## Li7AlP2O10 in P2/c
ML-DFT-r2SCAN results
bulk modulus: 82 GPa

## Ca2Ag2PdTe3 in P21/m
ML-r²SCAN+rVV10 results
bulk modulus: 51.3 GPa

## CaSn6SiO12 in P21/c
ML-r²SCAN+U results
bulk modulus: 67 GPa

## NiNpSn2O8 in Ama2
ML-r²SCAN+U results
bulk modulus: 177 GPa